Estimates, from a fitted model

For each compound: ML-estimated formation enthalpy [eV per atom]; ML-estimated thermal conductivity λ [W/m·K]; ML-estimated volume modulus [GPa]
lithium thallium selenide LiTlSe₂ [I4̄m2] = -0.66 1.41 31.4
Si₃Se = -0.23 11.9 38.2
KBrO2F2 = -1.1 0.84 16.5
cesium erbium silver chloride Cs₈Er₃Ag₃Cl₂₀ = -2.2 0.400 23.3
ScClO = -3.3 8.3 42.5
cesium sodium terbium bromide Cs₂NaTbBr₆ = -2.2 0.50 16.5
Ge₀.₇Fe₀.₃Te = -0.17 1.37 39.5
intermetallic CeNb₂ = -0.02 11.5 88
KInS₂O₆ = -1.7 1.98 27.2
B2S = -0.43 84 128
WBr2O2 = -1.4 1.93 27.9
manganese lanthanum oxide MnLaO₅ = -2.2 2.51 69
iron phosphide Fe₂P₂₅ = -0.20 8.4 78
intermetallic Mn₅Sn₃ = -0.11 6.3 58
TaW = -0.10 85 252
tin nitride Sn₂N₆ = 0.45 14.0 70